Machine-learning estimates for known or invented materials (not calculations)

triclinic B13H8AgF3As4O3S2 (space group #2) | ML-HSE06 hybrid DFT | predicted band gap 2.60 eV
orthorhombic Ca2GaO3(O2) (space group #19), (001)-oriented surface | ML-r2SCAN meta-GGA | ionisation energy 4.67 eV
orthorhombic RbCsPtSe2 (space group #44) | ML-r2SCAN+rVV10 | predicted band gap 1.34 eV
TiIr on a 4H-SiC(0001) substrate | ML-r2SCAN meta-GGA | interfacial energy 1.44 J/m^2